crystal & space group & case & functional & remark & result \\
\hline
Nb$_{5}$S$_{4}$(100) slab & No. 87 & - & ML-RPBE & - & adsorption energy of CO by RPBE -1.2 eV \\
Ti2Pd3 on AlN(000-1) & - & - & ML-r2SCAN with HSE06 band edges & this method failed a lab check & electron barrier 2.3 eV \\
amorphous SiO$_{2}$/HfO$_{2}$ stack with an oxide layer whose cations are 75% tellurium and 25% cerium & - & - & ML-r²SCAN & a learned potential made the glass; this method failed a lab check; the HfO2 is largely crystalline & threshold shift -0.74 V \\
RaV$_{4}$O$_{8}$ & No. 12 & vanadium vacancy diffusion, ion charge: 2, path: the easiest & ML-r2SCAN+U on a learned potential's paths & - & migration barrier 1.4 eV \\